Estimated by a model fitted to DFT

surrogate r2SCAN+rVV10 gives BaSnO3(110) [Pm-3m] on MgMoO4(110) [C2/m] a work of separation of 0.98 J/m².